Estimated by a model fitted to DFT

Crystal & Symmetry & System & Method & Result \\
\hline
β-Ga₂O₃ & - & As–vacancy complex (As_O–V_O) & ML-HSE06 & binding energy of the complex (energy cost of separating the pair) for (As_O-V_O) (q = +7) formed from As_O (q = +5) + V_O (q = +2) -2.2 eV \\
baddeleyite (O₂Zr) & - & Ga–C complex (Ga_Zr–Cᵢ) & ML-HSE06 & binding energy of the complex (energy cost of separating the pair) for (Ga_Zr-Cᵢ) (q = -3) formed from Ga_Zr (q = -1) + Cᵢ (q = -2) 0.3 eV \\
OZn & - & Li–Na complex (Liᵢ–Naᵢ) & ML-estimated HSE06 & binding energy of the complex (energy cost of separating the pair) for neutral pair from neutral constituents -0.35 eV \\
monoclinic HfO₂ & P2₁/c & Mo–Y complex (Mo_Hf–Y_Hf) & surrogate HSE06 & binding energy of the complex (energy cost of separating the pair) for (Mo_Hf-Y_Hf) (q = -1) formed from Mo_Hf (q = 0) + Y_Hf (q = -1) 0.06 eV \\
Si & - & C–Si complex (C_Si–Siᵢ) & ML-predicted HSE06 & binding energy of the complex (energy cost of separating the pair) for (C_Si-Siᵢ) (q = +2) formed from C_Si (q = 0) + Siᵢ (q = +2) 0.77 eV \\
GaN & - & Na–W complex (Na_Ga–W_Ga) & ML-estimated HSE06 & binding energy of the complex (energy cost of separating the pair) for (Na_Ga-W_Ga) (q = +2) formed from Na_Ga (q = -1) + W_Ga (q = +3) 1.86 eV \\
α-Al₂O₃ & - & Br–N complex (Br_O–Nᵢ) & ML-predicted HSE06 & binding energy of the complex (energy cost of separating the pair) for (Br_O-Nᵢ) (q = -2) formed from Br_O (q = -1) + Nᵢ (q = -1) 0.21 eV \\
rutile (O₂Ti) & - & Sb–N complex (Sb_Ti–Nᵢ) & estimated HSE06 & binding energy of the complex (energy cost of separating the pair) for (Sb_Ti-Nᵢ) (q = +2) formed from Sb_Ti (q = +1) + Nᵢ (q = +1) -0.04 eV \\
HfO₄Zr & Pc & F–Ta complex (F_O–Ta_Zr), ordered alloy structure & ML-predicted HSE06 & binding energy of the complex (energy cost of separating the pair) for neutral pair from neutral constituents 0.34 eV \\
tetragonal GeO₂ & - & Be–vacancy complex (Be_Ge–V_O) & estimated HSE06 & binding energy of the complex (energy cost of separating the pair) for (Be_Ge-V_O) (q = 0) formed from Be_Ge (q = -2) + V_O (q = +2) 2.65 eV \\
3C-SiC & F-43m & Cl on C's site next to interstitial Be & ML-estimated HSE06 & binding energy of the complex (energy cost of separating the pair) for (Cl_C-Beᵢ) (q = +1) formed from Cl_C (q = +1) + Beᵢ (q = 0) 0.93 eV \\